amorphous Si72Au20Sr8 oxide by ML-r²SCAN (remark: a learned potential made the glass) → energy of formation -2.6 eV atom⁻¹
SrAuScTe3 in Cmcm, No. 63, at 300 K by ML-r2SCAN+rVV10 → monoisotopic lattice thermal conductivity 0.9 W m-1 K-1
GdDyNi3As4Pt3 in R3m, No. 160 by ML-r²SCAN → E_form -0.8 eV atom⁻¹
2L-SiAs by ML-r2SCAN+rVV10 (remark: this method failed a lab check) → reversible work of separation per unit interface area 0.26 J/m2
cubic RbI(100)/tetragonal WO3(001) heterojunction by ML-r2SCAN+rVV10 with HSE06 band edges → valence band step from WO3 to RbI 1.7 eV
Fm-3m Ag(100) on P63/mmc InSe(0001), fit 2 by ML-r2SCAN+rVV10 (remark: this method failed a lab check) → work of separation (WoS) 0.6 J/m2
Ta6MoPt in I4/mmm by ML-r²SCAN → unscreened plasma frequency 4.6 eV
Fd-3m MgCu2(100) on Fm-3m CaO(100) by ML-r2SCAN+rVV10 with HSE06 band edges (remark: this method failed a lab check) → Schottky barrier Φ_n 1.9 eV
SrSbS3 in C2/m, No. 12, O-for-S substitution (O_{S}), in the growth that favours it most by ML-r2SCAN+rVV10 with HSE06 band edges (remark: further charges may be stable) → defect formation energy at mid-gap 0.9 eV
Ba0.5Pb0.5Ti0.75Ge0.25O3–K0.5Na0.5TaO3 heterointerface, strained to KNbO3 (001) by an ML model of a dielectric-dependent hybrid+SOC (remark: this method failed a lab check) → valence band step from K0.5Na0.5TaO3 to Ba0.5Pb0.5Ti0.75Ge0.25O3 0.8 eV
orthorhombic antiperovskite Ba3GeO(010)/tetragonal MnF2(100) junction by ML-r2SCAN+rVV10 (remark: this method failed a lab check) → work of separation (WoS) 1.2 J/m2
Ge3W2O12 in Pbcn, No. 60 by ML-r2SCANh → estimated band gap 4.3 eV